ML-r2SCAN predicts that a (10-10) slab of RhSi2 (P6_222) has a surface energy per unit area of 1.4 J/m². ML-r²SCAN+rVV10 predicts that amorphous Ti0.76Pb0.24O1.76 (remark: a learned potential made the glass) has a Young's modulus of 84 GPa. ML-r2SCAN gives the (001) surface of LiLa2Ti2SbO10 (P1) a surface energy per unit area of 1.0 J/m². ML-r²SCAN with HSE06's shift gives amorphous LaSrZrOxNy (La:Sr:Zr = 73:16:11, O:N = 93:7) (remark: a learned potential made the glass; this method failed a lab check) an estimated Tauc gap energy ET of 3.5 eV. ML-r2SCAN gives PrPtSi (P63mc) a plasma frequency ωp of 4.2 eV. ML-HSE06 predicts that Cs3Sc(VO4)2 (P-1) has an estimated band gap of 5.0 eV. ML-r²SCAN+rVV10 predicts that Ba2GaSbAs (P21/m) has a B0 of 31 GPa. ML-r2SCAN predicts that BaZr(AsO4)2 (C2/m) (remark: without LO-TO splitting) has a highest phonon wavenumber at q = 0 (without LO–TO splitting) of 952 cm-1. ML-r²SCAN+rVV10 predicts that a (010) slab of AgInTeS (Cc) (from the bulk band edges) has an IP of 5.5 eV. ML-r²SCAN with hybrid band edges gives amorphous Ta0.6Ba0.4O1.9 on GaN (remark: a learned potential made the glass; this method failed a lab check) a ΔEc (insulator relative to the semiconductor) of 1.9 eV. ML-HSE06 gives MgNb7Zn2Ir6Pd (P1) an estimated band gap of 0.0 eV. ML-r2SCAN gives the Zr_Nd + Nd_Zr antisite pair in Nd3ZrHo4 (Pmn2_1) (charge: 0) an energy required to interchange two atoms on nearby lattice sites of 0.2 eV. ML-r²SCAN with HSE06's shift predicts that amorphous Al0.58Mg0.22La0.17Ti0.03O1.405 (remark: a learned potential made the glass; this method failed a lab check) has an estimated Tauc gap energy ET of 5.1 eV. ML-r²SCAN+rVV10 gives a (01-1) slab of CuSe12Nb4P12F31 (P1) a surface energy per unit area of 0.1 J/m². ML-r²SCAN+rVV10 predicts that SN2 (C2/m) has a valence-band hole effective mass of 2.1 m_e. ML-r2SCAN predicts that Ta3OC (Cmcm) has an estimated band gap of 0.0 eV.